Machine-learning estimates, not calculations

## PrMg₂ (110) (Fd3̄m) grown on Cu₂HgSiTe₄ (110) (I4̄2m)
estimated r2SCAN+rVV10 results
remark: this method failed a lab check: work of separation
work of separation: 2.18 J/m²

## CdS (0001)B (P6₃mc) grown on GaAs (111)A (F4̄3m)
estimated r2SCAN+rVV10 results
work of separation: 1.69 J/m²

## MoN (101̄1) (P6₃mc) grown on FePt (100) (P4/mmm)
estimated r2SCAN+rVV10 results
work of separation: 4.51 J/m²

## Ti₂O (101̄0) (P3̄m1) grown on CdAs₂ (110) (I4₁22)
estimated r2SCAN+rVV10 results
remark: this method failed a lab check: work of separation
work of separation: 2.93 J/m²

## MnPd (101) (P4/mmm) grown on Mg (0001) (P6₃/mmc)
estimated r2SCAN+rVV10 results
work of separation: 2.47 J/m²

## Ba₂TiSi₂O₈ (100) (P4bm) grown on SiO₂ (101) (P4₁2₁2)
estimated r2SCAN+rVV10 results
work of separation: 2.66 J/m²

## PtGe (001) (Pnma) grown on Al₂Ge₂O₇ (111̄) (C2/c)
estimated r2SCAN+rVV10 results
remark: this method failed a lab check: work of separation
work of separation: 0.65 J/m²

## YGe₃ (001) (Cmcm) grown on W (111) (Pm3̄n)
estimated r2SCAN+rVV10 results
work of separation: 4.09 J/m²

## SrPd₅ (0001) (P6/mmm) grown on Ta₂N (0001) (P3̄1m)
estimated r2SCAN+rVV10 results
work of separation: 5.66 J/m²

## Y₆WO₁₂ (112̄0) (R3̄) grown on NdSe₂ (100) (P2₁/c)
estimated r2SCAN+rVV10 results
work of separation: 0.93 J/m²

## FeNi₃ (100) (Pm3̄m) grown on Cu (111) (Fm3̄m)
estimated r2SCAN+rVV10 results
work of separation: 3.88 J/m²

## LuMg (100) (Pm3̄m) grown on YNi₂ (100) (Fd3̄m)
estimated r2SCAN+rVV10 results
work of separation: 3.32 J/m²

## Nb₃Ge (111) (Pm3̄n) grown on Bi₂Se₃ (0001) (R3̄m)
estimated r2SCAN+rVV10 results
remark: this method failed a lab check: work of separation
work of separation: 2.42 J/m²

## BaSrTi₂O₆ (110) (I4mm) [perovskite (100)] grown on SrWO₄ (001) (I4₁/a)
estimated r2SCAN+rVV10 results
work of separation: 1.21 J/m²

## Pt (111) (Fm3̄m) grown on CuAl₂ (101) (I4/mcm)
estimated r2SCAN+rVV10 results
work of separation: 4.34 J/m²

## Th (110) (Fm3̄m) grown on K₃AuO (100) (Pm3̄m)
estimated r2SCAN+rVV10 results
remark: this method failed a lab check: work of separation
work of separation: 1.47 J/m²